Surrogate-model predictions

Crystal	Functional	Remark	Result
Fm-3m Rb2TeCl6(110) on Cmc21 Sr2Nb2O7(010)	estimated r²SCAN+rVV10	-	separation work 0.21 J m-2
hexagonal Hf5Si3(10-10) covered by cubic PtAl(110)	estimated r²SCAN+rVV10	-	separation work 4.23 J m-2
hexagonal Ta2GaC(0001) covered by L10 NbIr(101)	estimated r²SCAN+rVV10	-	separation work 5.22 J m-2
hexagonal LaCu2(0001) covered by orthorhombic IrSi(011)	estimated r²SCAN+rVV10	-	separation work 2.9 J m-2
tetragonal CoSn2(101) covered by cubic Mo3Ga(110)	estimated r²SCAN+rVV10	-	separation work 3.28 J m-2
I-42d CuGaS2(101) on Pnnm CaBr2(110)	estimated r²SCAN+rVV10	-	separation work 0.39 J m-2
orthorhombic CaBr2(110) covered by body-centered tetragonal In(001)	estimated r²SCAN+rVV10	this method failed a lab check: work of separation	separation work 0.24 J m-2
Pm-3m AuZn(110) on Fm-3m LaS(100)	estimated r²SCAN+rVV10	-	separation work 1.59 J m-2
skutterudite IrAs3(110) covered by trigonal Te(10-10)	estimated r²SCAN+rVV10	-	separation work 1.34 J m-2
Pm-3m ZrIr3(111) on I4/mmm NbPd3(001)	estimated r²SCAN+rVV10	-	separation work 5.28 J m-2
cubic Li2AgSb(110) covered by cubic TiW(100) [bcc (100)]	estimated r²SCAN+rVV10	this method failed a lab check: work of separation	separation work 2.05 J m-2
orthorhombic ZrSi(010) covered by anti-ThCr2Si2-type Gd2BiO2(103)	estimated r²SCAN+rVV10	-	separation work 1.4 J m-2
cubic ScAuSn(100) covered by cubic ZrN(100)	estimated r²SCAN+rVV10	this method failed a lab check: work of separation	separation work 1.63 J m-2
hexagonal Ru(10-10) covered by fcc Pb(111)	estimated r²SCAN+rVV10	-	separation work 2.86 J m-2
P63/mmc Mg(0001) on Fm-3m NaCl(100)	estimated r²SCAN+rVV10	this method failed a lab check: work of separation	separation work 0.18 J m-2
cubic SiGe(110) covered by rhombohedral LaCuO3(01-12)	estimated r²SCAN+rVV10	this method failed a lab check: work of separation	separation work 4 J m-2
cubic Ta3Al2C(100) covered by fcc Pt(111)	estimated r²SCAN+rVV10	-	separation work 5.18 J m-2
rhombohedral RbHoS2(0001) covered by hexagonal WB2(0001)	estimated r²SCAN+rVV10	this method failed a lab check: work of separation	separation work 0.53 J m-2
orthorhombic GeSe(100) covered by orthorhombic AgCu2PS4(010)	estimated r²SCAN+rVV10	-	separation work 0.33 J m-2
Na(110) in contact with polar orthorhombic hafnia-type ZrO2(110)	estimated r²SCAN+rVV10	this method failed a lab check: a work of adhesion's change between two substrates	ideal work of separation (W_sep) 0.78 J m-2
tetragonal ZrSiS(001) covered by cubic YPt3(100)	estimated r²SCAN+rVV10	-	separation work 1.78 J m-2
cubic SnF3(100) covered by cubic CuI(110)	estimated r²SCAN+rVV10	-	separation work 0.26 J m-2
cubic GaP(110) covered by L12 NbIr3(111)	estimated r²SCAN+rVV10	this method failed a lab check: work of separation	separation work 2.79 J m-2
rock-salt InTe(110) covered by rhombohedral NiS(11-20)	estimated r²SCAN+rVV10	-	separation work 0.8 J m-2
CuZn(110) in contact with MgWO4(−111)	estimated r²SCAN+rVV10	this method failed a lab check: a work of adhesion's change between two substrates	ideal work of separation (W_sep) 0.74 J m-2
tetragonal Zr9S2(001) covered by cubic YZn(100)	estimated r²SCAN+rVV10	-	separation work 3.17 J m-2
monoclinic ZnSiO3(100) covered by trigonal SrGeTeO6(0001)	estimated r²SCAN+rVV10	-	separation work 1.83 J m-2
orthorhombic SrZnO2(100) covered by trigonal Ag2F(01-11)	estimated r²SCAN+rVV10	this method failed a lab check: work of separation	separation work 0.85 J m-2
fcc Au(110) covered by bcc Mo(100)	estimated r²SCAN+rVV10	-	separation work 3.62 J m-2
γ′-Cu3Al(100) covered by fcc Cu(100)	estimated r²SCAN+rVV10	-	separation work 3.18 J m-2
P21/m MoTe2(001) on P6/mmm NbAu2(10-10)	estimated r²SCAN+rVV10	-	separation work 1.76 J m-2
hexagonal Al5C3N(0001) covered by cubic ScPt3(111)	estimated r²SCAN+rVV10	this method failed a lab check: work of separation	separation work 1.98 J m-2